Estimates for ideal, clean interfaces

a CaCd2Sb2(01-11)/NiBr2(0001) junction was studied in surrogate r2SCAN+rVV10, where its work of interfacial separation equals 0.17 J m⁻².
a Zr5Te4(100)/MnPt(110) junction was studied in surrogate r2SCAN+rVV10, where its work of interfacial separation equals 1.76 J m⁻².
Within surrogate r2SCAN+rVV10, P6/mmm LaCu2(10-10) on R-3 BiI3(01-12) (remark: this method failed a lab check: work of separation) is found to have a work of interfacial separation of 2.03 J m⁻².
a TiSb2(110)/AlP(110) junction was studied in surrogate r2SCAN+rVV10 (remark: this method failed a lab check: work of separation), where its work of interfacial separation equals 1.06 J m⁻².
Within surrogate r2SCAN+rVV10, a FePd(001)/FeSn(10-10) junction is found to have a work of interfacial separation of 3.45 J m⁻².
Within surrogate r2SCAN+rVV10, P63/mmc Zn(0001) on P63/mcm Ti5Si3(10-11) is found to have a work of interfacial separation of 2.78 J m⁻².
Within surrogate r2SCAN+rVV10, an Y2BiO2(103)/Ar(100) junction (remark: this method failed a lab check: work of separation) is found to have a work of interfacial separation of 0.17 J m⁻².
Fm-3m Pd(110) on Fd-3m ZnGa2O4(110) was studied in surrogate r2SCAN+rVV10 (remark: this method failed a lab check: work of separation), where its work of interfacial separation equals 1.5 J m⁻².
P-3m1 Rb2PtC2(10-10) on R-3c CaCO3(10-14) was studied in surrogate r2SCAN+rVV10, where its work of interfacial separation equals 0.28 J m⁻².
Within surrogate r2SCAN+rVV10, a TaN(10-10) (P-6m2)/hexagonal NbN(10-11) junction is found to have a work of interfacial separation of 3.87 J m⁻².
I4/m Nb5Se4(110) on Im-3m Fe(111) was studied in surrogate r2SCAN+rVV10, where its work of interfacial separation equals 2.12 J m⁻².
a Ta(110)/MgCu2(100) junction was studied in surrogate r2SCAN+rVV10, where its work of interfacial separation equals 3.38 J m⁻².
a Ti3Ge(110)/Nb3Sn(100) junction was studied in surrogate r2SCAN+rVV10, where its work of interfacial separation equals 3.4 J m⁻².
Within surrogate r2SCAN+rVV10, an In(101)/ZrC(100) junction is found to have a work of interfacial separation of 1.52 J m⁻².
Within surrogate r2SCAN+rVV10, a Sr4P2O(101)/MgO(100) junction is found to have a work of interfacial separation of 0.49 J m⁻².
Within surrogate r2SCAN+rVV10, a NdTe(100)/HfB12(100) junction is found to have a work of interfacial separation of 1.95 J m⁻².
Within surrogate r2SCAN+rVV10, Rh(111)/HfSi(111) (remark: this method has passed no lab check, and failed one on pairs that react) is found to have a work of separation (WoS) of 4.71 J m⁻².
Within surrogate r2SCAN+rVV10, P63/mcm Sc5Si3(0001) on P63/mmc Zn(0001) is found to have a work of interfacial separation of 2.34 J m⁻².
Cu3Au(111)/β-gallia-type Ga2O3(100) was studied in surrogate r2SCAN+rVV10 (remark: this method failed a lab check: a work of adhesion's change between two substrates), where its work of separation (WoS) equals 0.75 J m⁻².
Within surrogate r2SCAN+rVV10, P63mc GaN(0001)A on F-43m SiC(111)B is found to have a work of interfacial separation of 7.1 J m⁻².
a W2C(101)/Tc(0001) junction was studied in surrogate r2SCAN+rVV10, where its work of interfacial separation equals 4.86 J m⁻².
Within surrogate r2SCAN+rVV10, Fm-3m Rh(111) on Fm-3m NaCl(100) (remark: this method failed a lab check: work of separation) is found to have a work of interfacial separation of 0.55 J m⁻².
a CoF2(101)/BaS(100) junction was studied in surrogate r2SCAN+rVV10, where its work of interfacial separation equals 0.83 J m⁻².
a Ru(10-10)/ScTaO4(110) junction was studied in surrogate r2SCAN+rVV10 (remark: this method failed a lab check: work of separation), where its work of interfacial separation equals 1.55 J m⁻².